Estimated by a model fitted to DFT

## zinc-blende SiGe (space group F-43m), Ga on Si's site next to Pt on Si's site, an ordered alloy
estimated HSE06 results
binding energy (positive if they attract) (Fermi level at the valence band's top): 0.48 eV

## 4H-SiC, nearest-neighbour pair of an interstitial Li atom and the Si_C substitutional defect
estimated HSE06 results
remark: shallow levels aren't counted
location of ε(+1/-1) above the valence band edge: 3.02 eV

## zinc-blende AlAs (space group F-43m), Ga replacing an Al atom next to a F_i interstitial
ML-estimated HSE06 results
remark: shallow levels aren't counted
+1/-1 level relative to the VBM: 0.56 eV

## wurtzite ZnO (space group P63mc), Si occupying one O site paired with Mo substituting for Zn at nearest-neighbour distance
ML-estimated HSE06 results
remark: shallow levels aren't counted
transition level below conduction band (+3/+2): 1.59 eV

## anatase (TiO2), Li_i interstitial beside In at a Ti site
ML-HSE06 results
fixed-charge binding energy (q = +1): 0.08 eV

## wurtzite GaN, Hf_Ga substitution next to interstitial Cr
surrogate HSE06 results
remark: shallow levels aren't counted
(+2/+1) level measured from the valence band maximum: 2.1 eV

## bixbyite In2O3 (space group Ia-3), Cd on In's site next to interstitial vanadium (V, which isn't a vacancy)
ML-hybrid DFT (HSE06) results
pair binding energy (isolated defects minus complex) for neutral pair from neutral constituents: 2.9 eV

## diamond cubic Si (space group Fd-3m), O on Si's site next to interstitial vanadium (V, which isn't a vacancy)
surrogate hybrid DFT (HSE06) results
remark: shallow levels aren't counted
(0/−1) thermodynamic transition level above the valence band edge: 1.02 eV

## wurtzite AlN, vacancy of N next to interstitial Ni
estimated HSE06 results
remark: shallow levels aren't counted
energy of the +3/+2 transition above the valence band top: 0.53 eV

## zinc-blende GaAs, Cu on the Ga sublattice with Cd occupying one Ga site as its nearest neighbour
ML-estimated HSE06 results
remark: shallow levels aren't counted
-1/-2 level relative to the VBM: 0.41 eV

## HfO2 (space group Pca21), complex of a Li_Hf substitution and the O vacancy
ML-HSE06 results
stabilization energy of the pair in Li_Hf(-1) + v_O(+2) → Li_Hf–v_O(+1): 1.76 eV

## Au (space group Fm-3m), Ta substituting Au and migrating via a Au vacancy, fcc
surrogate r2SCAN results
migration barrier: 1.01 eV

## CuAu-I ordered InGaAs2 (space group P-4m2), Lu atom occupying an In site paired with substitutional Se on the As sublattice, an ordered alloy
ML-HSE06 results
binding energy with the Fermi level at mid-gap: 0.1 eV

## GaSb-I, single Li interstitial with Y at a site normally held by Ga as its nearest neighbour
ML-predicted HSE06 results
binding energy with the Fermi level at the conduction band's bottom: 0.11 eV

## MgO (space group Fm-3m), Sc occupying one Mg site and a single Ba atom replacing Mg on neighbouring sites
ML-HSE06 results
remark: shallow levels aren't counted
ε(+1/0) measured down from the conduction band edge: 0.33 eV

## zinc-blende ZnS, Si on Zn's site next to interstitial Fe
ML-predicted HSE06 results
remark: shallow levels aren't counted
transition level above valence band (+2/0): 2.22 eV

## α-quartz SiO2, one N atom in an interstitial position paired with substitutional Ge on the Si site at nearest-neighbour distance
surrogate HSE06 results
binding energy of the +2 complex: 0.15 eV

## zinc-blende ZnTe, diffusing Si interstitials with charge +4
estimated HSE06 results
long-range migration barrier: 1.42 eV

## theta-Al2O3, hafnium substituting for aluminum beside substitutional arsenic on the aluminum sublattice
estimated HSE06 results
remark: shallow levels aren't counted
+3/+1 thermodynamic level below the CBM: 3.98 eV

## Y3Al5O12, As interstitial carrying total charge +3, garnet
ML-r2SCAN results
migration energy: 1.3 eV

## C (space group Fd-3m), nearest-neighbor pair of an oxygen atom at an interstitial site and tin at a carbon site
ML-predicted HSE06 results
remark: shallow levels aren't counted
0/-2 thermodynamic level (from VBM): 3.8 eV

## hexagonal La2O3 (space group P-3m1), Ca at a site normally held by La in the first coordination shell of the W-on-La substitution
ML-HSE06 results
binding energy (positive if they attract) (Fermi level at mid-gap): 0.62 eV

## HfZrO4 (space group Pc), Ge on Hf's site next to Mg on Hf's site, an ordered alloy
surrogate HSE06 results
stabilization energy of the pair in Ge_Hf(0) + Mg_Hf(-2) → Ge_Hf–Mg_Hf(-2): 0.26 eV

## Rh (space group Fm-3m), vacancy-mediated Y_Rh (V_Rh partner), fcc
ML-estimated r2SCAN results
long-range migration barrier: 2.03 eV

## hafnon, HfSiO4, C atom occupying an O site next to La at a Si site
estimated HSE06 results
binding energy of the pair in charge state +3: 4.19 eV

## litharge-type SnO, W_i in the 0 charge state
ML-predicted r2SCAN results
migration barrier: 1.17 eV

## cubic Y2O3 (space group Ia-3), interstitial Cu and Sr substituting for Y side by side
estimated HSE06 results
energy released by the reaction Sr_Y(-1) + Cu_i(+2) → Sr_Y–Cu_i(+1): 0.74 eV

## rutile SnO2 (space group P42/mnm), Sr_Sn-Ta_Sn pair
ML-estimated HSE06 results
remark: shallow levels aren't counted
ε(+1/0) above the valence band maximum: 0.52 eV

## zinc-blende CdTe, Be interstitial with charge +2
estimated r2SCAN results
rate-limiting migration barrier: 0.61 eV

## monoclinic ZrO2 (space group P21/c), Sb at a Zr site beside Hf in place of one Zr atom
surrogate HSE06 results
remark: shallow levels aren't counted
(+1/-1) level measured from the valence band maximum: 3.55 eV

## α-quartz GeO2, Mg_Ge-Si_O complex
ML-predicted HSE06 results
energy lowering upon pairing, Mg_Ge(0) + Si_O(0) → Mg_Ge–Si_O(0): 4.83 eV

## fluorite CeO2, F occupying one O site immediately neighbouring substitutional C on the O site
estimated HSE06 results
remark: shallow levels aren't counted
transition level above valence band (+3/+1): 2.24 eV